Estimated by a model fitted to DFT

With ML-r2SCAN+rVV10, we obtain for cadmium oxide (100) (Fm-3m) covered by zinc sulfide (100) (F-43m) a work of separation of 0.95 J/m².

With ML-r2SCAN+rVV10, we obtain for rubidium hexachloroplatinate (100) (Fm-3m) covered by TiRu(100) (Pm-3m) (remark: this method failed a lab check: work of separation) a work of separation of 0.97 J/m².

Calculations on thallium indium disulfide (0001) (P6₃/mmc) covered by yttrium fluorosulfide (0001) (P6₃/mmc) with ML-r2SCAN+rVV10 yield a work of separation of 0.43 J/m².

Calculations on CaZnF₄(001) (I4₁/a) covered by YIr₂(110) (Fd-3m) with ML-r2SCAN+rVV10 (remark: this method failed a lab check: work of separation) yield a work of separation of 2.12 J/m².

With ML-r2SCAN+rVV10, we obtain for Im-3m Cs(100) on R-3c Zr3O(11-23) a work of separation of 0.69 J/m².

Calculations on P6/mmm ZrB2(10-11) on F-43m ZrCoBi(110) with ML-r2SCAN+rVV10 (remark: this method failed a lab check: work of separation) yield a work of separation of 2.86 J/m².

With ML-r2SCAN+rVV10, we obtain for Fm-3m NiSi2(110) on Fm-3m ScSe(100) a work of separation of 1.57 J/m².

Calculations on strontium metasilicate (11-1) (C2/c) covered by potassium fluoride (100) (Fm-3m) with ML-r2SCAN+rVV10 yield a work of separation of 0.46 J/m².

Calculations on a film of Al₃Sc(111) on TiO2-terminated strontium titanate (001) with ML-r2SCAN+rVV10 (remark: this method failed a lab check: a work of adhesion's change between two substrates) yield a work of separation of 1.49 J/m².

With ML-r2SCAN+rVV10, we obtain for yttrium platinum antimonide (110) (F-43m) covered by silver oxide (100) (Pn-3m) a work of separation of 2.89 J/m².

With ML-r2SCAN+rVV10, we obtain for tantalum arsenide (103) (I4₁md) covered by V₃B₄(001) (Immm) a work of separation of 3.54 J/m².

Calculations on Ca₂AsI(10-14) (R-3m) covered by barium titanate (100) (P4mm) with ML-r2SCAN+rVV10 yield a work of separation of 1 J/m².

With ML-r2SCAN+rVV10, we obtain for GST124(0001) (R-3m) covered by YPd₃(111) (Pm-3m) (remark: this method failed a lab check: work of separation) a work of separation of 1.39 J/m².

With ML-r2SCAN+rVV10, we obtain for potassium fluoride (100) (Fm-3m) covered by Ir₃Si₄(100) (Pnma) (remark: this method failed a lab check: work of separation) a work of separation of 0.56 J/m².

Calculations on P3121 IrGe4(0001) on Fm-3m K2SiF6(111) with ML-r2SCAN+rVV10 (remark: this method failed a lab check: work of separation) yield a work of separation of 0.2 J/m².

Calculations on Ru(0001) on MgAl2O4(001) (spinel structure) with ML-r2SCAN+rVV10 (remark: this method failed a lab check: a work of adhesion's change between two substrates) yield a work of separation of 1.02 J/m².

Calculations on technetium(0001) (P6₃/mmc) covered by nickel nitride (11-21) (P6₃22) with ML-r2SCAN+rVV10 yield a work of separation of 4.64 J/m².

With ML-r2SCAN+rVV10, we obtain for yttrium disilicide (103) (I4₁/amd) covered by nickel subsulfide (21-31) (R32) a work of separation of 1.32 J/m².

Calculations on barium orthotitanate (10-1) (P2₁/c) covered by potassium uranate (001) (I4/mmm) with ML-r2SCAN+rVV10 yield a work of separation of 0.52 J/m².

With ML-r2SCAN+rVV10, we obtain for magnesium selenide (100) (Fm-3m) covered by strontium bismuth tantalate (100) (Cmc2₁) a work of separation of 1.33 J/m².

With ML-r2SCAN+rVV10, we obtain for Ibam Ba2ZnBi2(010) on F-43m CuI(110) a work of separation of 0.55 J/m².

With ML-r2SCAN+rVV10, we obtain for tungsten disilicide (001) (I4/mmm) covered by titanium ditelluride (0001) (P-3m1) a work of separation of 0.86 J/m².

With ML-r2SCAN+rVV10, we obtain for yttrium monosilicide (001) (Cmcm) covered by Co₂MnGa(110) (Fm-3m) a work of separation of 2.76 J/m².

Calculations on Fm-3m Fe3Si(110) on Pnma CaH2(011) with ML-r2SCAN+rVV10 (remark: this method failed a lab check: work of separation) yield a work of separation of 1.89 J/m².